Surrogate-model predictions

compound & functional & remark & work of separation W$_{sep}$ [J m⁻²] \\
\hline
RuAl (111) on a Li$_3$P (0001) substrate & ML-r²SCAN+rVV10 & this method failed a lab check: work of separation & 3.2 \\
Zr$_5$Al$_3$C (10$\bar{1}$0) on a LaPd$_3$ (100) substrate & ML-r²SCAN+rVV10 & - & 4 \\
TiSb$_2$ (101) on a W$_2$B (001) substrate & ML-r²SCAN+rVV10 & - & 3.7 \\
hexagonal NbN (10$\bar{1}$0) on a SrCN$_2$ (11$\bar{2}$0) substrate & ML-r²SCAN+rVV10 & this method failed a lab check: work of separation & 0.9 \\
fcc Co (111) on a Ni$_3$Sn$_4$ (001) substrate & ML-r²SCAN+rVV10 & - & 2.9 \\
NiSi (011) (MnP type)–CuZn (110) interface & ML-r²SCAN+rVV10 & this method has passed no lab check, and failed one on pairs that react & 2.7 \\
GdSb (100) on a MoP (10$\bar{1}$1) substrate & ML-r²SCAN+rVV10 & - & 2.7 \\
PdAs$_2$ (111) on a Th$_2$N$_2$Te (102) substrate & ML-r²SCAN+rVV10 & this method failed a lab check: work of separation & 1.3 \\
P21/c As2Se3(010) on P63/mmc BN(0001) & ML-r²SCAN+rVV10 & - & 0.2 \\
Nb(110) on PbF2(110) (fluorite structure) & ML-r²SCAN+rVV10 & this method failed a lab check: a work of adhesion's change between two substrates & 1.3 \\
YSi (010) on a Ni$_2$Ge (100) substrate & ML-r²SCAN+rVV10 & - & 3 \\
CdCN$_2$ (01$\bar{1}$2) on a BiTaO$_4$ (010) substrate & ML-r²SCAN+rVV10 & - & 0.3 \\
Fe$_3$O$_4$ (110) on a PtAs$_2$ (110) substrate & ML-r²SCAN+rVV10 & this method failed a lab check: work of separation & 1.4 \\
Fm-3m VN(100) on Im-3m Na(110) & ML-r²SCAN+rVV10 & - & 0.7 \\
AuSn$_4$ (001) on a Ti$_2$AlN (0001) substrate & ML-r²SCAN+rVV10 & - & 3.2 \\
LiBr (100) on an IrP$_3$ (100) substrate & ML-r²SCAN+rVV10 & - & 0.3 \\
C2/c Pd5B2(201) on P-6m2 TaN(11-20) & ML-r²SCAN+rVV10 & - & 3.3 \\
Hf (0001) on a K$_2$SO$_4$ (001) substrate & ML-r²SCAN+rVV10 & this method failed a lab check: work of separation & 0.7 \\
Pd (111) on a RuO$_2$ (101) substrate & ML-r²SCAN+rVV10 & - & 2.1 \\
P-6m2 ZrTe(10-11) on Pm-3m TiRe(100) & ML-r²SCAN+rVV10 & - & 3.6 \\
P212121 BaSiO3(001) on P-3m1 CaMg2Sb2(10-11) & ML-r²SCAN+rVV10 & - & 0.7 \\
TiAl$_3$ (101) on a cubic HfO$_2$ (110) substrate & ML-r²SCAN+rVV10 & this method failed a lab check: work of separation & 2.1 \\
Al$_5$C$_3$N (0001) on a GeS (100) substrate & ML-r²SCAN+rVV10 & - & 0.5 \\
ScF$_3$ (110) on an Ag$_2$SO$_4$ (011) substrate & ML-r²SCAN+rVV10 & - & 1 \\
Bi(0001) on PbF2(111) (fluorite structure) & ML-r²SCAN+rVV10 & this method failed a lab check: a work of adhesion's change between two substrates & 0.3 \\
Fd-3m TiW(110) [bcc (110)] on Pm-3m Sr3BiN(110) & ML-r²SCAN+rVV10 & this method failed a lab check: work of separation & 1 \\
YB$_2$ (11$\bar{2}$0) on a KMgH$_3$ (100) substrate & ML-r²SCAN+rVV10 & this method failed a lab check: work of separation & 1 \\
R-3c LaAlO3(10-14) on Cmc21 Ca3Ti2O7(100) & ML-r²SCAN+rVV10 & - & 0.9 \\
Pm-3m LaPd3(110) on Pnnm Ti2Se(010) & ML-r²SCAN+rVV10 & - & 3 \\
ScRh$_3$ (111) on a LaSb (100) substrate & ML-r²SCAN+rVV10 & - & 2.4 \\
Zr$_5$Al$_3$C (0001) on a SrF$_2$ (111) substrate & ML-r²SCAN+rVV10 & this method failed a lab check: work of separation & 0.8 \\
RuO$_2$ (101) on a SrPd$_5$ (10$\bar{1}$0) substrate & ML-r²SCAN+rVV10 & - & 2.2 \\